# Properties predicted by machine learning for known or invented materials

[ML-r²SCAN] La3Ge4B3O17 (P4/mmm): electron effective mass = 0.6 electron masses
[ML-r2SCAN+rVV10] CsK2CdCl5 (Immm): electron effective mass = 0.5 electron masses
[ML-r2SCAN+rVV10] KGe2Cl5 (I4/mcm): electron effective mass = 0.6 electron masses
[ML-r2SCAN+rVV10] Cs2Na2BiP (C2): electron effective mass = 0.26 electron masses